Neural-network predictions for possibly hypothetical materials (not simulated directly):

When Pnma Sb2Se3(100) on Cmcm SnSe(010) is calculated with ML-r²SCAN+rVV10 with HSE06 band edges, the valence band offset ΔEv (positive if lower in SnSe) is -1.1 eV. When tetragonal SiCuAl₄ [P4/mmm] is calculated with ML-r²SCAN, from the Fermi surface, the mean plasma frequency is 6.6 eV. We ran ML-r²SCAN+rVV10 on FrMgBr3 [P63/mmc] and found that its me* is 0.3 mₑ. When PdCu2Sn8 [C2/m] is calculated with ML-DFT (r2SCAN), the estimated band gap Eg is 0.0 eV. We ran ML-r²SCAN+rVV10 with HSE06 band edges on La on the Hg site (LaHg) in orthorhombic Mg₃HgSe₄ [Pmn2₁] (in the growth that favours it most) (remark: further charges may be stable) and found that its defect formation enthalpy with the Fermi energy at midgap is 1.2 eV. We ran ML-r²SCAN with HSE06 band edges on a Hf₅Si₃/Si(100) Schottky contact, with segregated Li (remark: this method failed a lab check) and found that its n-type Schottky barrier height is 0.3 eV. When a tetragonal strontium tungsten oxide(112) slab [I4₁/a] (from the bulk band edges) is calculated with ML-DFT (r2SCAN), the ionization potential is 7.7 eV. When the interface of InP with In₀.₂₅Al₀.₅₆₂₅Ga₀.₁₈₇₅As, coherently strained to (001)-oriented In₀.₄₃₇₅Ga₀.₅₆₂₅As is calculated with ML-HSE06+SOC (remark: this method failed a lab check), the conduction band offset ΔEc (positive if lower in InP) is 0.4 eV. We ran ML-r²SCAN+U on KCrP2O7 [R-3m] and found that its me* is 4 mₑ. When CoAlNi amorphous alloy (atomic ratio Co:Al:Ni = 86:9:5) is calculated with ML-DFT (r2SCAN) (remark: a learned potential made the glass), the energy of formation ΔEf is 0.0 eV/atom. We ran ML-r²SCAN+rVV10 on Gd₂Sn₂O₇(110) on FeP₂(010) (remark: this method failed a lab check) and found that its work of separation per unit area is 1.0 J m-2. When an YRh₅/Ge(110) Schottky contact is calculated with ML-DFT (r2SCAN), the interface energy E_int is -1.5 J m-2.